{"formula": "Ba3Ca3La4O12", "sg": "P213, No. 198", "case": "absolute temperature 300 K", "xc": "ML-r²SCAN", "median lifetime of heat-carrying phonons [ps]": 6}
{"formula": "Li2MgGeO4", "sg": "Pmn21, No. 31", "case": "absolute temperature 300 K", "xc": "ML-r²SCAN", "median lifetime of heat-carrying phonons [ps]": 18}
{"formula": "SrLu2O4", "sg": "Pnma", "case": "at 300 K", "xc": "ML-r²SCAN", "median lifetime of heat-carrying phonons [ps]": 12}
{"formula": "Lu3Cr2As5O15", "sg": "R-3, No. 148", "case": "absolute temperature 300 K", "xc": "ML-r2SCAN+U", "median lifetime of heat-carrying phonons [ps]": 23}
{"formula": "ScLaTe3", "sg": "R-3c, No. 167", "case": "absolute temperature 300 K", "xc": "ML-r²SCAN", "median lifetime of heat-carrying phonons [ps]": 6}
{"formula": "YMoPdF9", "sg": "P-1, No. 2", "case": "absolute temperature 300 K", "xc": "ML-r²SCAN", "median lifetime of heat-carrying phonons [ps]": 3.3}
{"formula": "Ba3CdSb2O9", "sg": "P-3m1", "case": "at 300 K", "xc": "ML-r²SCAN", "median lifetime of heat-carrying phonons [ps]": 5}
{"formula": "ScSiSbO6", "sg": "P42nm", "case": "at 300 K", "xc": "ML-r²SCAN", "median lifetime of heat-carrying phonons [ps]": 12}